Learned estimates of DFT results for possibly hypothetical materials (not first-principles results):

With ML-r²SCAN, we obtain for the Ti3SiC2/ZnTe(001) contact an interface energy of -0.8 J/m^2. Calculations on KTa0.5Sb0.5O3/PbSnO3 on NdGaO3(001) with an ML model of a dielectric-dependent hybrid + spin-orbit coupling (remark: this method failed a lab check) yield a valence band offset ΔE_v (positive if lower in PbSnO3) of -1.2 eV.